Machine-learned estimates follow: all values approximate what the named method would give, and none is a calculation or measurement. Some random noise has been added.

If you need the interface segregation energy (lowest-energy interface site minus semiconductor bulk site) for interstitial Sc at the junction of La (fcc) and Ge(111) (remark: an idealized interface), ML-predicted r2SCAN gives about -3.5 eV.
Note on interstitial Ti at an interface site in the amorphous Al2Mg2O5/Si(001) stack (remark: an idealized interface; a learned potential made the glass): interface segregation energy (referenced to the dopant inside the semiconductor, negative if the best interface site attracts it) with ML-predicted r2SCAN is about -0.8 eV.
Using ML-predicted r2SCAN+rVV10, we find that the work of separation (relaxed separated slabs minus the joined interface, per unit area, with the impurity on its preferred side) for the interface between Sn(100) and tugarinovite-type MoO2(100) containing S at a dose of 1.0e15 cm^-2 (remark: this method has passed no lab check, and failed one on pairs that react) is 1.4 J/m².
For reference, the ML-predicted r2SCAN dopant segregation energy for Sb at a site normally held by Si placed at the Al-on-SiGe(110) interface (remark: an idealized interface) is about -1.2 eV.
The value we adopt for the ML-predicted r2SCAN segregation energy (energy change on moving the dopant from inside the semiconductor to its most stable interface site) of a single Nb interstitial at the interface of TiSi on SiGe(001) (remark: an idealized interface) is -2.4 eV.
According to ML-predicted HSE06, the pairing energy (isolated neutral defects minus neutral pair, positive if bound) for one Cu atom in an interstitial position with one Pd atom in place of a host Ti atom as its nearest neighbour in anatase TiO2 equals about 3.1 eV.
What does ML-predicted r2SCAN give for the work of separation (relaxed, with the impurity staying on whichever surface gives the lower energy) of the interface between Sr(001) and LaScO3(100) (orthorhombic perovskite structure) containing an amount of F equivalent to 1 ML (remark: not checked against measurements)? 1.1 J/m².
ML-predicted HSE06 puts the binding energy for the 1NN complex of Pd substituting for In with a single N interstitial in In2O3 (Ia-3) (remark: all defects neutral) at 1.64 eV.
ML-predicted r2SCAN interfacial work of separation for the Zr(0001)/Ti-ended TiB2(0001) (aluminium diboride structure) boundary decorated with N impurities at 4.9e14 cm⁻² (remark: not checked against measurements): 4.3 J/m².
The ML-predicted HSE06 value of the binding energy of the added interstitial for the N interstitial added to a vacancy with four Se on neighbouring lattice sites in germanium (remark: all defects neutral) is 0.97 eV.
If ML-predicted r2SCAN is used for the Ti interstitial where TiSi2 meets Ge(110) (remark: an idealized interface), the resulting energy of segregation (dopant at the optimal interface site minus dopant in the semiconductor) is about -2.80 eV.
